Estimates, from a fitted model

# ML-estimated formation energy [eV/atom]; ML-estimated shear modulus [GPa]
NiAs<sub>2</sub>H<sub>6</sub>S<sub>7</sub>: -0.23 11
KGa: -0.18 8
Ba<sub>3</sub>Si<sub>7</sub>Ni<sub>3</sub>: -0.51 43
Ce1 O6 Pd2: -1.56 63
NbRh<sub>2</sub>: -0.43 110
Na<sub>2</sub>SiH<sub>6</sub>: -0.10 15
orthorhombic W<sub>4</sub>P<sub>3</sub> [No. 44]: -0.35 130
CaHfP<sub>2</sub>O<sub>8</sub>: -3.18 54
YAu<sub>2</sub>: -0.81 46
Cd<sub>2</sub>Ir<sub>3</sub>: 0.07 69
Al<sub>9</sub>GaNi<sub>3</sub>: -0.38 61
Ta5W4: -0.09 90
TeBa<sub>5</sub>O<sub>8</sub>: -2.68 38
orthorhombic ZrGePd [No. 62]: -0.94 79
tetragonal EuTeCl [No. 129]: -2.03 19
W15S19: -0.61 30
PtCo<sub>5</sub>: -0.06 80
SmZn<sub>3</sub>: -0.39 39